However they are worded, all statements below give machine-learned estimates of the named method's results, not calculations or measurements. Some random noise has been added.

Using estimated r2SCAN+rVV10, we find that the work of adhesion (energy per area to part the interface into relaxed surfaces, leaving the impurity where the energy is lower) for PbF2 (111) (fluorite structure) covered first with F at 0.20 monolayer coverage and then with V (110) (remark: this method failed a lab check: a work of adhesion's change between two substrates) is about 1.62 J m-2.
For a vacant site bordered by one Zn in substitutional positions in diamond cubic Si (Fd-3m) with one Li atom in an interstitial position attached, the interstitial trapping energy (energy before capture minus energy after, neutral charge states throughout) expected from estimated HSE06 is 2.0 eV.
Modelling a defect pair of H on a lattice site and Li on a lattice site in Si-I with estimated HSE06, one finds that the binding energy E_b (positive = bound) for neutral pair from neutral constituents is 2.4 eV.
The predicted relaxed work of separation for Sn (100) on ZrO2 (110) (polar orthorhombic hafnia structure) with N at 0.33 monolayer coverage between them (remark: not checked against measurements), using estimated r2SCAN, is 1.2 J m-2.
The pairing energy for neutral defects (positive if bound) that estimated HSE06 assigns to the Bi_Ge-Co_Ge complex in α-quartz germanium dioxide is 4.45 eV.
Going by estimated HSE06, the interstitial detachment energy (cost of moving the added interstitial far from the cluster, all species neutral) for a complex of one vacancy and three Al on adjoining lattice sites in diamond-cubic Ge after capturing one S atom in an interstitial position should be 5.6 eV.
Our estimated HSE06 estimate of the binding energy (positive if they attract) (between neutral defects) for W_Ga-Zn_i in alpha-GaN is about 0.0 eV.
This section concerns a substitutional fluorine impurity neighboring a substitutional palladium impurity in Ge (germanium), whose binding energy (positive if they attract) (between neutral defects) in estimated HSE06 is 2.01 eV.
Note that the estimated HSE06 binding energy (positive if they attract) (between neutral defects) for the complex formed by interstitial Cl and a substitutional Si impurity at the As site in CuAu-type GaInAs₂ (ordered mixed crystal) is 1.08 eV.
Going by estimated r2SCAN, the relaxed separation work for Sb (0001) bonded to MgTiO3 (10-14) (ilmenite structure) with 3.3 atoms/nm² of Mg in between (remark: not checked against measurements) should be 0.67 J m-2.
